Task: estimate the ML-DFT (r2SCAN) result for an Y<sub>3</sub>Nb/amorphous Al<sub>2</sub>O<sub>3</sub> gate stack, with 2 interfacial O atoms per nm² (remark: a learned potential made the glass; this method failed a lab check).
Answer: effective work function (EWF) 3.34 eV

Q: What does ML-DFT (r2SCAN) give for a crystalline Ru<sub>3</sub>TiC<sub>4</sub>/amorphous Al<sub>2</sub>O<sub>3</sub> gate stack, with 4.5 interfacial O atoms per nm² (remark: a learned potential made the glass; this method failed a lab check)?
A: The effective work function (EWF) is 4.45 eV.